Approximate values from a learned model for materials that may not exist (not simulated directly)

| formula | symmetry | theory | remark | result |
|---|---|---|---|---|
| K2Na2Gd4Nb2O13 | C2/c | ML-r2SCAN | - | predicted VBM–CBM gap 4.00 eV |
| Ti-Mo-Ir-Al compound TiMoIrAl | F-43m | ML-r2SCAN | - | Drude plasma energy ħΩ_p 3.29 eV |
| CdTi electrode on a-HfSiO4 | - | ML-r2SCAN | a learned potential made the glass; this method failed a lab check | effective metal work function 3.90 eV |
| (010) LuBSe3 surface | Cc | ML-r2SCAN | - | ionisation energy 5.88 eV |